Approximate values from a learned model for real and hypothetical materials:

Q: What does ML-r2SCAN meta-GGA give for ZnGa2SiP4 (I-42m)?
A: The r2SCAN electronic dielectric constant is 9.3.

Task: estimate the ML-r2SCAN+rVV10 result for ML Bi2Te3 in contact with TiS2.
Answer: energy per unit area to separate the interface into unrelaxed slabs 0.26 J/m^2

Q: What does ML-HSE06 hybrid DFT give for monoclinic Li2MgPuS4 (P2/m)?
A: The estimated electronic band gap is 1.72 eV.

Task: estimate the ML-r2SCAN+rVV10 result for Hg2SnS4 (I-4) (remark: without LO-TO splitting).
Answer: ω_max(Γ) 346 cm-1